ML estimates for real and hypothetical materials:

amorphous scandium aluminum boron yttrium oxide (Sc0.7Al0.11B0.1Y0.09O1.5) was studied in ML-r2SCAN+rVV10 (remark: a learned potential made the glass), where its density equals 3.8 g/cm³.

Within ML-r2SCAN meta-GGA, amorphous Ti–Sc–Ga–B (50 at.% Ti, 14 at.% Sc, 14 at.% Ga and 22 at.% B) (remark: a learned potential made the glass) is found to have a density of 4.5 g/cm³.

amorphous TeInSiOx (Te:In:Si = 40:30:30) was studied in ML-r2SCAN+rVV10 (remark: a learned potential made the glass), where its density equals 4.9 g/cm³.

amorphous Si-Ti-O-N (cation ratio Si:Ti = 87:13, N/(N+O) = 0.55) was studied in ML-r2SCAN+rVV10 (remark: a learned potential made the glass), where its density equals 2.9 g/cm³.

amorphous Ta–Sn–Ge–Se (35 at.% Ta, 7 at.% Sn, 15 at.% Ge and 43 at.% Se) was studied in ML-r2SCAN+rVV10 (remark: a learned potential made the glass), where its density equals 8.6 g/cm³.

amorphous Ge–Te–S (19 at.% Ge, 11 at.% Te and 70 at.% S) was studied in ML-r2SCAN+rVV10 (remark: a learned potential made the glass), where its density equals 2.9 g/cm³.

Within ML-r2SCAN+rVV10, amorphous indium hafnium oxide (Hf/(In+Hf) = 0.09) (remark: a learned potential made the glass) is found to have a density of 7.2 g/cm³.

Within ML-r2SCAN+rVV10, amorphous B58Si39Al3 oxide (remark: a learned potential made the glass) is found to have a density of 2.0 g/cm³.

amorphous zinc hafnium indium oxide (Hf/(Zn+Hf+In) = 0.15, In/(Zn+Hf+In) = 0.09) was studied in ML-r2SCAN+rVV10 (remark: a learned potential made the glass), where its density equals 6.5 g/cm³.

amorphous InGeZnOx (In:Ge:Zn = 62:25:13) was studied in ML-r2SCAN+rVV10 (remark: a learned potential made the glass), where its density equals 6.2 g/cm³.

Within ML-r2SCAN+rVV10, amorphous phosphorus boron oxide (B/(P+B) = 0.21) (remark: a learned potential made the glass) is found to have a density of 2.5 g/cm³.

amorphous Se85Sb15 oxide was studied in ML-r2SCAN+rVV10 (remark: a learned potential made the glass), where its density equals 4.4 g/cm³.

Within ML-r2SCAN+rVV10, amorphous ZrBaHfInOx (Zr:Ba:Hf:In = 59:24:13:4) (remark: a learned potential made the glass) is found to have a density of 5.9 g/cm³.

Within ML-r2SCAN+rVV10, amorphous Hf-Al-Y-O-N (cation ratio Hf:Al:Y = 63:22:15, N/(N+O) = 0.17) (remark: a learned potential made the glass) is found to have a density of 7.9 g/cm³.

Within ML-r2SCAN+rVV10, amorphous SiAlCaOx (Si:Al:Ca = 66:30:4) (remark: a learned potential made the glass) is found to have a density of 2.4 g/cm³.

Within ML-r2SCAN+rVV10, amorphous Te31Ge17Se52 (remark: a learned potential made the glass) is found to have a density of 4.7 g/cm³.

amorphous Y37Si27Hf22Zn14 oxide was studied in ML-r2SCAN+rVV10 (remark: a learned potential made the glass), where its density equals 5.6 g/cm³.

amorphous Ta–Ga–Sb–S (24 at.% Ta, 16 at.% Ga, 45 at.% Sb and 15 at.% S) was studied in ML-r2SCAN+rVV10 (remark: a learned potential made the glass), where its density equals 7.7 g/cm³.

amorphous Co–La–Ni (86 at.% Co, 8 at.% La and 6 at.% Ni) was studied in ML-r2SCAN meta-GGA (remark: a learned potential made the glass), where its density equals 8.4 g/cm³.

Within ML-r2SCAN+rVV10, amorphous TaGeOx (Ta:Ge = 55:45) (remark: a learned potential made the glass) is found to have a density of 5.9 g/cm³.

amorphous Zr47La28Ta25 oxide was studied in ML-r2SCAN+rVV10 (remark: a learned potential made the glass), where its density equals 6.5 g/cm³.

Within ML-r2SCAN meta-GGA, amorphous Ti60P18W15Co7 (remark: a learned potential made the glass) is found to have a density of 7.1 g/cm³.

amorphous Ge–Te (74 at.% Ge and 26 at.% Te) was studied in ML-r2SCAN+rVV10 (remark: a learned potential made the glass), where its density equals 5.4 g/cm³.

Within ML-r2SCAN+rVV10, amorphous GeNbTiOx (Ge:Nb:Ti = 39:36:25) (remark: a learned potential made the glass) is found to have a density of 4.0 g/cm³.

Within ML-r2SCAN+rVV10, amorphous W52Ti34In14 oxide (remark: a learned potential made the glass) is found to have a density of 5.3 g/cm³.

Within ML-r2SCAN+rVV10, amorphous La-Zr-B-O-N (cation ratio La:Zr:B = 70:26:4, N/(N+O) = 0.5) (remark: a learned potential made the glass) is found to have a density of 5.9 g/cm³.

amorphous Ga-Si-O-N (cation ratio Ga:Si = 68:32, N/(N+O) = 0.36) was studied in ML-r2SCAN+rVV10 (remark: a learned potential made the glass), where its density equals 4.3 g/cm³.

amorphous TiTaBiOx (Ti:Ta:Bi = 43:34:23) was studied in ML-r2SCAN+rVV10 (remark: a learned potential made the glass), where its density equals 6.7 g/cm³.

amorphous Ni–Ta–W–P (73 at.% Ni, 11 at.% Ta, 4 at.% W and 12 at.% P) was studied in ML-r2SCAN meta-GGA (remark: a learned potential made the glass), where its density equals 10.6 g/cm³.

Within ML-r2SCAN+rVV10, amorphous Al-Si-La-Hf-O-N (cation ratio Al:Si:La:Hf = 44:34:15:7, N/(N+O) = 0.18) (remark: a learned potential made the glass) is found to have a density of 4.1 g/cm³.

Within ML-r2SCAN+rVV10, amorphous InSnZnHfOx (In:Sn:Zn:Hf = 45:27:18:10) (remark: a learned potential made the glass) is found to have a density of 6.9 g/cm³.

amorphous ZnSiOx (Zn:Si = 63:37) was studied in ML-r2SCAN+rVV10 (remark: a learned potential made the glass), where its density equals 4.1 g/cm³.